Learned estimates of DFT results for possibly hypothetical materials.

We ran ML-r2SCAN+rVV10 with HSE06 band edges on Au(001) in contact with CaO(001) (rock salt type) and found that its electron barrier is 3.43 eV. When BaSr3Cd4As4Br4(01-1) (P-1, no. 2) is calculated with ML-r²SCAN, the surface energy is 0.37 J/m².